According to ML-HSEsol, the potassium neodymium antimonide K3NdSb2 (space group Ibam) (remark: 4f levels left out) has a predicted band gap of 1.54 eV.
At the ML model of a learned potential level, amorphous Si83La17 oxide shows a ρ_mass of 2.89 g/cm^3.
According to ML-r2SCAN meta-GGA, Be3 Cd9 Mo1 N16 W3 (space group Cmc2_1) has a shear modulus of 45.7 GPa.
According to ML-r2SCAN meta-GGA, TiCu on 4H-SiC(000-1) has an interface energy per unit area of 1.07 J/m^2.